Pm-3m BaMoO3(110) on P63/mmc Ru(0001), fit 2 by ML-r2SCAN+rVV10 (remark: this method failed a lab check) -> work of interfacial separation 2.23 J/m2